A fitted model's guesses for known or invented materials (not calculations)

Rb3KZn2Pb2 [Pm], (101) face, from the bulk band edges
functional: ML-HSE06
valence band maximum below the vacuum level: 2.36 eV